| Compound | Theory | Remark | Work of separation [J/m²] |
|---|---|---|---|
| P6_3mc ZnO(10-10) covered by P6_3/mmc WSe2(0001) | ML-r2SCAN+rVV10 | this method failed a lab check | 0.48 |
| P6_3/mmc Mg(0001) covered by Fd-3m YPt2(110) | ML-r2SCAN+rVV10 | this method failed a lab check | 2.57 |
| C2/m ZnV2O6(201) on P63/mmc Ti(0001) | ML-r2SCAN+rVV10 | this method failed a lab check | 4.58 |
| P-3m1 La2O3(01-11) covered by Fm-3m Mg2Si(111) | ML-r2SCAN+rVV10 | this method failed a lab check | 0.96 |